Compound  Space group  Functional  r2SCAN electronic dielectric constant
Ta4ZnSi3O17  P1  ML-r2SCAN  3.96